Estimated by a model fitted to DFT

{"formula": "face-centered cubic Pt (100)/orthorhombic ZnSiN2 (100)", "xc": "ML-estimated r2SCAN+rVV10", "remark": "this method failed a lab check: work of separation", "work of separation [J/m²]": 2.63}
{"formula": "Pm-3m NbRh3(100) on Fm-3m Al(110)", "xc": "ML-estimated r2SCAN+rVV10", "work of separation [J/m²]": 5.28}
{"formula": "orthorhombic Zr3AlN (010)/CsCl-type TbMg (110)", "xc": "ML-estimated r2SCAN+rVV10", "work of separation [J/m²]": 2.53}
{"formula": "orthorhombic MoP2 (010)/tetragonal TiAl3 (112)", "xc": "ML-estimated r2SCAN+rVV10", "work of separation [J/m²]": 2.27}
{"formula": "cubic ZnS (111)A/orthorhombic GaO2H (100)", "xc": "ML-estimated r2SCAN+rVV10", "work of separation [J/m²]": 0.38}
{"formula": "tetragonal TaO2 (101)/orthorhombic LaFeO3 (110)", "xc": "ML-estimated r2SCAN+rVV10", "remark": "this method failed a lab check: work of separation", "work of separation [J/m²]": 2.39}
{"formula": "B1 ErAs (100)/tetragonal Sn (110)", "xc": "ML-estimated r2SCAN+rVV10", "work of separation [J/m²]": 0.88}
{"formula": "hexagonal Zr3Al3C5 (0001)/full-Heusler Co2FeAl (100)", "xc": "ML-estimated r2SCAN+rVV10", "work of separation [J/m²]": 3.83}
{"formula": "tetragonal TiAl (101)/hexagonal TiB2 (10-11)", "xc": "ML-estimated r2SCAN+rVV10", "work of separation [J/m²]": 3.84}
{"formula": "rutile-type OsO2 (110) covered by Ca (111)", "xc": "ML-estimated r2SCAN+rVV10", "remark": "this method has passed no lab check, and failed one on pairs that react", "work of separation [J/m²]": 3.81}
{"formula": "P-6m2 ZrTe(10-10) on Im-3m Fe(100)", "xc": "ML-estimated r2SCAN+rVV10", "work of separation [J/m²]": 1.58}
{"formula": "cubic RuAl (110)/cubic LiBr (100)", "xc": "ML-estimated r2SCAN+rVV10", "remark": "this method failed a lab check: work of separation", "work of separation [J/m²]": 0.51}
{"formula": "Pb(111) on WSi2(110) (molybdenum disilicide structure)", "xc": "ML-estimated r2SCAN+rVV10", "remark": "this method has passed no lab check, and failed one on pairs that react", "work of separation [J/m²]": 1.53}
{"formula": "Mg(0001) on PtSi(111) (MnP structure)", "xc": "ML-estimated r2SCAN+rVV10", "remark": "this method has passed no lab check, and failed one on pairs that react", "work of separation [J/m²]": 2.17}
{"formula": "orthorhombic Sr3As4 (110)/cubic RbAu (110)", "xc": "ML-estimated r2SCAN+rVV10", "work of separation [J/m²]": 0.73}
{"formula": "hexagonal MoP (10-10)/hexagonal YCu5 (10-10)", "xc": "ML-estimated r2SCAN+rVV10", "work of separation [J/m²]": 3.34}
{"formula": "orthorhombic HfSi2 (001)/face-centered cubic Th (100)", "xc": "ML-estimated r2SCAN+rVV10", "work of separation [J/m²]": 2.81}
{"formula": "Pmc21 AlGaN2(010) [wurtzite (10-10)] on Fddd RuGa2(001)", "xc": "ML-estimated r2SCAN+rVV10", "work of separation [J/m²]": 2.01}
{"formula": "t-HfO2 (101)/trigonal Ge2Sb2Te5 (0001)", "xc": "ML-estimated r2SCAN+rVV10", "work of separation [J/m²]": 0.38}
{"formula": "I4/mcm Ta2Si(112) on Pm-3m PdCu3(111)", "xc": "ML-estimated r2SCAN+rVV10", "work of separation [J/m²]": 3.9}
{"formula": "P-6m2 MoP(0001) on C2/m CuAl(11-2)", "xc": "ML-estimated r2SCAN+rVV10", "work of separation [J/m²]": 4.07}
{"formula": "P63/mmc SrAgP(10-14) on F-43m AlSb(100)", "xc": "ML-estimated r2SCAN+rVV10", "work of separation [J/m²]": 1.3}
{"formula": "hexagonal Zr (10-10)/orthorhombic Pd3Te2 (110)", "xc": "ML-estimated r2SCAN+rVV10", "work of separation [J/m²]": 3.53}
{"formula": "I4/mmm Hf3Te2(001) on P6322 BaAl2O4(0001)", "xc": "ML-estimated r2SCAN+rVV10", "remark": "this method failed a lab check: work of separation", "work of separation [J/m²]": 0.41}
{"formula": "hexagonal Tb (0001)/hexagonal Ta2AlC (0001)", "xc": "ML-estimated r2SCAN+rVV10", "work of separation [J/m²]": 3.59}
{"formula": "cubic CaSe (100)/rhombohedral RbPrSe2 (10-11)", "xc": "ML-estimated r2SCAN+rVV10", "work of separation [J/m²]": 0.31}
{"formula": "ZrO2-terminated cubic perovskite-type BaZrO3 (001) covered by Pd (111)", "xc": "ML-estimated r2SCAN+rVV10", "remark": "this method failed a lab check: a work of adhesion's change between two substrates", "work of separation [J/m²]": 1.39}
{"formula": "hexagonal Nd (0001)/anti-K2NiF4-type Ca4P2O (110)", "xc": "ML-estimated r2SCAN+rVV10", "remark": "this method failed a lab check: work of separation", "work of separation [J/m²]": 0.98}
{"formula": "Im-3m Mo(110) on Pnma MoGe2(101)", "xc": "ML-estimated r2SCAN+rVV10", "work of separation [J/m²]": 3.94}
{"formula": "tetragonal Ba2Nb5O9 (001)/hexagonal MoN (10-10)", "xc": "ML-estimated r2SCAN+rVV10", "work of separation [J/m²]": 2.14}
{"formula": "orthorhombic PdGe (101)/tetragonal KInTe2 (100)", "xc": "ML-estimated r2SCAN+rVV10", "remark": "this method failed a lab check: work of separation", "work of separation [J/m²]": 0.86}
{"formula": "tetragonal YSi2 (001)/tetragonal ZrS (001)", "xc": "ML-estimated r2SCAN+rVV10", "work of separation [J/m²]": 0.72}